Surrogate-model predictions

According to estimated HSE06 hybrid DFT, Zr on Al's site next to interstitial K in alpha-Al2O3 in R-3c (remark: shallow levels aren't counted) has a (-/2-) defect level above the top of the valence band of 7.79 eV. According to estimated HSE06 hybrid DFT, a pair made of a P-on-O substitution and the N interstitial in m-HfO2 (remark: shallow levels aren't counted) has a (0/2-) defect level above the top of the valence band of 3.43 eV. At the surrogate HSE06 hybrid DFT level, Mg on Mo's site next to interstitial Na in 2H-MoS2 in P63/mmc (remark: shallow levels aren't counted) shows a (-/2-) defect level above the top of the valence band of 0.67 eV. At the ML-predicted HSE06 hybrid DFT level, a pair made of a Si-on-Al substitution and the O interstitial in w-AlN (remark: shallow levels aren't counted) shows a (+/-) defect level above the top of the valence band of 2.64 eV.